Neural-network predictions

Q: What does ML-r2SCAN+U give for FeZrMoO6 in P42nm?
A: The magnetic transition temperature (MFA) is 92 K.

Q: What does ML-DFT-r2SCAN give for MgRhPdZn in F-43m?
A: The ε_2^inter(2 eV) is 17.1.

Q: What does ML-r2SCAN shifted to the HSE06 gap give for Cs2NaAuH4 in #70?
A: The predicted absorption edge offset above E_g is 0.182 eV.

Task: estimate the ML-DFT-r2SCAN result for TaV2Au2C2 in #194.
Answer: electronic DOS g(E_F) 0.555 per eV per atom

Q: What does ML-r2SCAN+rVV10 give for Ti2N(101) covered by Co(0001) (remark: this method failed a lab check)?
A: The contact angle is 70 °.

Q: What does ML-DFT-r2SCAN give for Sc2RhGa8 in #123?
A: The longitudinal acoustic velocity is 4.80 km/s.

Task: estimate the ML-r2SCAN+rVV10 shifted to the HSE06 gap result for Li2IBr in P3m1.
Answer: 589 nm absorption coefficient due to k-conserving transitions 0.0 per μm

Q: What does ML-DFT-r2SCAN give for BaRaGa2O5 in P-1?
A: The electronic polarizability is 16.0 Å³ per formula unit.